Estimates for ideal, clean interfaces

| crystal | functional | remark | work of separation W_sep [J/m²] |
|---|---|---|---|
| P4/mmm TiAl(101) on F-43m GaP(110) | estimated r2SCAN+rVV10 | this method failed a lab check: work of separation | 2.06 |
| HoTe(100) deposited on SrNbO3(010) | estimated r2SCAN+rVV10 | - | 1.59 |
| TiB(101)/Cu3Au(111) interface | estimated r2SCAN+rVV10 | this method has passed no lab check, and failed one on pairs that react | 3.01 |
| CuS2(110) deposited on SrNbO3(010) | estimated r2SCAN+rVV10 | - | 1.92 |
| P4/nmm TaMoN(001) on I41/amd Sn(110) | estimated r2SCAN+rVV10 | - | 1.31 |
| P63/mmc Os(10-10) on I4/mmm TaNi2(001) | estimated r2SCAN+rVV10 | - | 5.42 |
| CaTe(100) deposited on cubic CdSe(100) | estimated r2SCAN+rVV10 | - | 0.73 |
| Ni2B(112)/Zr(0001) interface | estimated r2SCAN+rVV10 | this method has passed no lab check, and failed one on pairs that react | 4.84 |
| Ho(0001) deposited on CrCl3(0001) | estimated r2SCAN+rVV10 | this method failed a lab check: work of separation | 1.21 |
| P6/mmm SrAg5(10-10) on Cmcm InVO4(010) | estimated r2SCAN+rVV10 | this method failed a lab check: work of separation | 2.05 |
| P63/mmc Zn(0001) on Fm-3m Pb(100) | estimated r2SCAN+rVV10 | - | 0.93 |
| Nb3B4(101) deposited on Ac2O3(0001) | estimated r2SCAN+rVV10 | this method failed a lab check: work of separation | 2.01 |
| TiB(101) deposited on CoPt(101) | estimated r2SCAN+rVV10 | - | 4.64 |
| TaAs(001) deposited on BaSe(100) | estimated r2SCAN+rVV10 | this method failed a lab check: work of separation | 1.35 |
| SmRh(111) deposited on TaB2(10-11) | estimated r2SCAN+rVV10 | - | 3.17 |
| V(100) deposited on CaAg(010) | estimated r2SCAN+rVV10 | - | 1.96 |